None of the values below was calculated or measured; each is a machine-learned estimate of what the named method would yield. Some random noise has been added.

If surrogate HSE06 hybrid DFT is used for Bi on S's site next to Ni on W's site in 2H-WS2 (P63/mmc), the resulting binding energy (positive if they attract) (between neutral defects) is about 1.39 eV.
If surrogate HSE06 hybrid DFT is used for an interstitial molybdenum atom complexed with an interstitial zinc atom in fluorite CeO₂, the resulting E_bind (neutral pair from neutral constituents, positive = bound) is about 0.58 eV.
System: Re substituting for Cu complexed with Ta at an interstitial site in cuprite dicopper oxide; functional: surrogate HSE06 hybrid DFT; binding energy (positive if they attract) (between neutral defects): 1.8 eV.
Evaluating the Eb (positive if bound) for neutral defects for the (Cu_i + W_Sc) complex in cubic scandia (Ia-3, cubic) with surrogate HSE06 hybrid DFT gives about 0.26 eV.
Question: For a S substitutional on N next to an Y substitutional on B (SN–YB) in h-BN (P6_3/mmc), what is the Eb (neutral defects, positive means attraction) in surrogate HSE06 hybrid DFT? Answer: 2.5 eV.
At the surrogate HSE06 hybrid DFT level, the E_bind (neutral pair from neutral constituents, > 0 is attractive) for Mg substituting for Cu next to a N interstitial in cuprous oxide (Cu2O) (Pn-3m) is 2.1 eV.
[surrogate HSE06 hybrid DFT] The association energy (neutral defects, positive = bound) for Ti_Sn–Nb_Sn in tetragonal SnO is -0.2 eV.
Note that the surrogate HSE06 hybrid DFT binding energy of the complex (neutral defects, positive = bound) for the Au_Cu–Cl_O pair in cuprite (cuprous oxide) is 1.83 eV.
Using surrogate HSE06 hybrid DFT, we find that the binding energy for neutral pair from neutral constituents (energy cost of separating the pair) for a S_O-H_i pair in C-type yttrium(III) oxide is 0.29 eV.
